Calculated results with some random noise added

AsGa, V_As–Zn_Ga pair by approximate HSE (remark: the host may rearrange around Zn_Ga–v_As(-2)) -> (0/2-) transition level below the conduction band -0.12 eV